# Surrogate-model predictions for real and hypothetical materials (not simulated directly)

GaSb/In₀.₆₈₇₅Al₀.₁₂₅Ga₀.₁₈₇₅P on a (001) InAs₀.₁₈₇₅P₀.₈₁₂₅ substrate / ML-HSE06 + spin-orbit coupling (remark: this method failed a lab check) / band offset VBM(GaSb) − VBM(In₀.₆₈₇₅Al₀.₁₂₅Ga₀.₁₈₇₅P) 1.15 eV
Pb₃HgBi(011) surface (No. 11) / ML-r2SCAN+rVV10 / surface energy per unit area 0.45 J m⁻²